| Compound | Functional | Remark | Predicted Tauc optical gap [eV] |
|---|---|---|---|
| amorphous Si27.4Ca13.5O40.8N18.3 | ML-r2SCAN with HSE06's shift | a learned potential made the glass; this method failed a lab check | 5.38 |
| amorphous Hf56Zr35Sc9 oxynitride with 15% N | ML-r2SCAN with HSE06's shift | a learned potential made the glass; this method failed a lab check | 3.92 |
| amorphous Hf29.7Al8.4O41.5N20.4 | ML-r2SCAN with HSE06's shift | a learned potential made the glass; this method failed a lab check | 3.71 |
| melt-quenched amorphous Zr-Hf-Nb-O (cation ratio Zr:Hf:Nb = 64:22:14) | ML-r2SCAN with HSE06's shift | a learned potential made the glass; this method failed a lab check | 4.51 |
| amorphous Si25.9Al13.4O38.2N22.5 | ML-r2SCAN with HSE06's shift | a learned potential made the glass; this method failed a lab check | 5.41 |
| amorphous Y37.2Hf2.4O60.5 | ML-r2SCAN with HSE06's shift | a learned potential made the glass; this method failed a lab check | 5.22 |
| amorphous germanium-tellurium-selenium-sulfur (38 at.% Ge, 39 at.% Te, 9 at.% Se and 14 at.% S) | ML-r2SCAN with HSE06's shift | a learned potential made the glass; this method failed a lab check | 0.67 |
| amorphous Ti16.6Zr15.2Nb1.3O66.9 | ML-r2SCAN with HSE06's shift | a learned potential made the glass; this method failed a lab check | 4.19 |
| amorphous Ta18.7Ti10Hf1.5O69.8 | ML-r2SCAN with HSE06's shift | a learned potential made the glass; this method failed a lab check | 4.34 |
| amorphous Bi48P28Se24 | ML-r2SCAN with HSE06's shift | a learned potential made the glass; this method failed a lab check | 0.74 |
| amorphous Al28.3Li8.5Hf5.5O57.7 | ML-r2SCAN with HSE06's shift | a learned potential made the glass; this method failed a lab check | 5.95 |
| amorphous Zr14.9Al14.9Hf7.4O54.7N8.2 | ML-r2SCAN with HSE06's shift | a learned potential made the glass; this method failed a lab check | 4.21 |
| amorphous germanium-tellurium-selenium (14 at.% Ge, 47 at.% Te and 39 at.% Se) | ML-r2SCAN with HSE06's shift | a learned potential made the glass; this method failed a lab check | 0.88 |
| amorphous Ge77Pb23 oxide | ML-r2SCAN with HSE06's shift | a learned potential made the glass; this method failed a lab check | 4.18 |
| amorphous Si40Hf35Al25 oxynitride with 50% N | ML-r2SCAN with HSE06's shift | a learned potential made the glass; this method failed a lab check | 4.01 |
| amorphous Hf26.6Ta2.96Ge2.63Si0.66O67.16 | ML-r2SCAN with HSE06's shift | a learned potential made the glass; this method failed a lab check | 5.17 |
| amorphous germanium-arsenic-antimony (23 at.% Ge, 9 at.% As and 68 at.% Sb) | ML-r2SCAN with HSE06's shift | a learned potential made the glass; this method failed a lab check | 0.27 |
| amorphous iron-antimony (68 at.% Fe and 32 at.% Sb) | ML-r2SCAN with HSE06's shift | a learned potential made the glass; this method failed a lab check | 2.22 |
| amorphous Nb11.5Ba10Zr8.5Sr7.1O62.9 | ML-r2SCAN with HSE06's shift | a learned potential made the glass; this method failed a lab check | 4.81 |
| amorphous Ta19Ge7.2Ti3.9O69.8 | ML-r2SCAN with HSE06's shift | a learned potential made the glass; this method failed a lab check | 4.60 |
| amorphous Te79Ti11B10 oxide | ML-r2SCAN with HSE06's shift | a learned potential made the glass; this method failed a lab check | 3.57 |
| amorphous Y13.6Si10.5Nb9.8O66 | ML-r2SCAN with HSE06's shift | a learned potential made the glass; this method failed a lab check | 4.64 |
| amorphous indium-antimony-tellurium (39 at.% In, 21 at.% Sb and 40 at.% Te) | ML-r2SCAN with HSE06's shift | a learned potential made the glass; this method failed a lab check | 0.36 |
| amorphous Nb19.9Al6.9Si4.4O68.8 | ML-r2SCAN with HSE06's shift | a learned potential made the glass; this method failed a lab check | 4.33 |